# Predictions of a model fitted to DFT for known or invented materials (not first-principles results)

Ta2Co on a 6H-SiC (0001) substrate by ML-r2SCAN with HSE06 band edges (remark: this method failed a lab check) → Schottky barrier Φ_n 0.93 eV
Ca2Pt3S8 [R-3m] by ML-r²SCAN → predicted bandgap 1.18 eV
Ti2GaC (0001)/GaSb (110) Schottky contact by ML-r2SCAN+rVV10 with HSE06 band edges (remark: this method failed a lab check) → Schottky barrier Φ_n 0.34 eV
TlCuHfS3 [#11] by ML-r²SCAN → optical dielectric constant calculated with r2SCAN 8.0
MoRh3Zn2 [P4/mmm] by ML-r²SCAN → ω_p 5.81 eV
a-Si-Y-Ta-O (cation ratio Si:Y:Ta = 48:39:13) by ML-r²SCAN (remark: a learned potential made the glass) → predicted band gap (tail states included) 4.23 eV
amorphous germanium-arsenic-antimony-tellurium (57 at.% Ge, 11 at.% As, 9 at.% Sb and 23 at.% Te) by ML-r2SCAN with HSE06's shift (remark: a learned potential made the glass; this method failed a lab check) → predicted Tauc band gap 0.31 eV
Ni2Si (001)/SiO2 (001) (I-42d) Schottky contact by ML-r2SCAN+rVV10 with HSE06 band edges (remark: this method failed a lab check) → Schottky barrier Φ_n 3.58 eV
P6/mmm SrPd5(10-10) on Fm-3m SrO(100), fit 2 by ML-r2SCAN+rVV10 with HSE06 band edges (remark: this method failed a lab check) → Schottky barrier Φ_n 2.77 eV
KCa8Mg3Al9Si3 [#8] by ML-r²SCAN → predicted bandgap 0.00 eV
HfSe2 monolayer in contact with HfN (100) by ML-r2SCAN+rVV10 → unrelaxed work of adhesion 1.63 J m⁻²
Rb2CaBr4 [I4/mmm] by ML-r2SCAN+rVV10 → bulk modulus B 18.3 GPa